Estimates for ideal, clean interfaces

## tetragonal KN3(112)/cubic Ar(100)
ML-r2SCAN+rVV10 results
work of separation W_sep: 0.13 J m⁻²

## P21/m Ta2Se3(10-1) on Cmc21 Sr2Nb2O7(010)
ML-r2SCAN+rVV10 results
remark: this method failed a lab check: work of separation
work of separation W_sep: 0.33 J m⁻²